Estimates for ideal, clean interfaces

* tetragonal titanium aluminide (001) with a tetragonal TiAlN2 (110) [rock salt (100)] overlayer: surrogate r²SCAN+rVV10 ideal work of separation 3 J m⁻²
* orthorhombic strontium stannate (010) with a tetragonal zinc indium selenide (100) overlayer: surrogate r²SCAN+rVV10 ideal work of separation 0.4 J m⁻²
* tetragonal Hf2Ge (112) with a trigonal discandium carbide (01-11) overlayer: surrogate r²SCAN+rVV10 ideal work of separation 2.4 J m⁻²
* P63mc InN(11-20) on P212121 BaGeO3(001): surrogate r²SCAN+rVV10 ideal work of separation 0.8 J m⁻²
* hexagonal ruthenium (0001) with an orthorhombic Fe3Al2Si4 (010) overlayer: surrogate r²SCAN+rVV10 ideal work of separation 4.4 J m⁻²
* cubic cesium tellurium bromide (111) with a cubic ZrRu (100) overlayer: surrogate r²SCAN+rVV10 (remark: this method failed a lab check: work of separation) ideal work of separation 1.9 J m⁻²
* hexagonal erbium (10-10) with a tetragonal diiron boride (211) overlayer: surrogate r²SCAN+rVV10 ideal work of separation 3.7 J m⁻²
* orthorhombic AlO2H (100) with an orthorhombic zirconia (110) overlayer: surrogate r²SCAN+rVV10 ideal work of separation 1.5 J m⁻²
* trigonal lanthanum oxysulfide (01-11) with a cubic neodymium monotelluride (100) overlayer: surrogate r²SCAN+rVV10 (remark: this method failed a lab check: work of separation) ideal work of separation 0.7 J m⁻²
* cubic TbHg (100) with an orthorhombic scandium monosilicide (111) overlayer: surrogate r²SCAN+rVV10 ideal work of separation 2.4 J m⁻²
* Pm-3m PdCu3(111) on Pm-3m MgPd(111): surrogate r²SCAN+rVV10 ideal work of separation 2.9 J m⁻²
* orthorhombic TaNi3 (010) with a tetragonal dizirconium silicide (101) overlayer: surrogate r²SCAN+rVV10 ideal work of separation 4.5 J m⁻²
* tetragonal lead titanate (100) with a hexagonal tantalum diboride (10-11) overlayer: surrogate r²SCAN+rVV10 (remark: this method failed a lab check: work of separation) ideal work of separation 1.5 J m⁻²
* strontium (111)–BaO-terminated barium titanate (001) interface: surrogate r²SCAN+rVV10 (remark: this method failed a lab check: a work of adhesion's change between two substrates) ideal work of separation 0.4 J m⁻²
* hexagonal molybdenum ditelluride (0001) with an orthorhombic beryllium aluminate (100) overlayer: surrogate r²SCAN+rVV10 ideal work of separation 0.5 J m⁻²
* tetragonal trinickel phosphide (110) with a hexagonal zirconium diboride (10-11) overlayer: surrogate r²SCAN+rVV10 ideal work of separation 3.1 J m⁻²
* gold (001)–titanium carbide (001) interface: surrogate r²SCAN+rVV10 (remark: this method has passed no lab check, and failed one on pairs that react) ideal work of separation 1.9 J m⁻²
* tetragonal BaCu2O2 (101) with a tetragonal CuAu (001) overlayer: surrogate r²SCAN+rVV10 (remark: this method failed a lab check: work of separation) ideal work of separation 1.4 J m⁻²
* rhombohedral Ge4As2Te7 (0001) with a rhombohedral SrSn2As2 (0001) overlayer: surrogate r²SCAN+rVV10 (remark: this method failed a lab check: work of separation) ideal work of separation 0.5 J m⁻²
* Cmcm YGe(001) on Pnma BaCO3(001): surrogate r²SCAN+rVV10 (remark: this method failed a lab check: work of separation) ideal work of separation 1.1 J m⁻²
* orthorhombic LiC (011) with a hexagonal molybdenum phosphide (10-10) overlayer: surrogate r²SCAN+rVV10 (remark: this method failed a lab check: work of separation) ideal work of separation 0.8 J m⁻²
* Fm-3m Ag(110) on P42/mnm Ti2N(111): surrogate r²SCAN+rVV10 ideal work of separation 2.5 J m⁻²
* rhombohedral nickel subsulfide (01-12) with a tetragonal Zr5Te4 (100) overlayer: surrogate r²SCAN+rVV10 ideal work of separation 1.9 J m⁻²
* trigonal MgAl2C2 (10-11) with a trigonal titanium ditelluride (0001) overlayer: surrogate r²SCAN+rVV10 (remark: this method failed a lab check: work of separation) ideal work of separation 0.7 J m⁻²
* orthorhombic YGe3 (001) with a cubic gold (110) overlayer: surrogate r²SCAN+rVV10 ideal work of separation 2.2 J m⁻²
* hexagonal YGa2 (10-11) with an orthorhombic titanium monoboride (001) overlayer: surrogate r²SCAN+rVV10 ideal work of separation 2.9 J m⁻²
* tetragonal manganese dioxide (101) with a tetragonal indium (101) overlayer: surrogate r²SCAN+rVV10 (remark: this method failed a lab check: work of separation) ideal work of separation 1.6 J m⁻²
* hexagonal scandium diboride (10-11) with a cubic niobium (110) overlayer: surrogate r²SCAN+rVV10 ideal work of separation 4 J m⁻²
* Pm-3m ZrRu(100) on Fm-3m AcH2(110): surrogate r²SCAN+rVV10 ideal work of separation 2.4 J m⁻²
* cubic potassium zinc fluoride (110) with an orthorhombic silver sulfate (011) overlayer: surrogate r²SCAN+rVV10 ideal work of separation 0.7 J m⁻²
* orthorhombic tungsten diphosphide (010) with a hexagonal molybdenum phosphide (10-10) overlayer: surrogate r²SCAN+rVV10 ideal work of separation 1.9 J m⁻²
* cubic trivanadium silicide (100) with a monoclinic cobalt monogermanide (100) overlayer: surrogate r²SCAN+rVV10 ideal work of separation 3.9 J m⁻²